Estimated by a model fitted to DFT

cubic HfN(100) deposited on orthorhombic BaPd(111) | ML-r²SCAN+rVV10 | work of separation 1.37 J/m²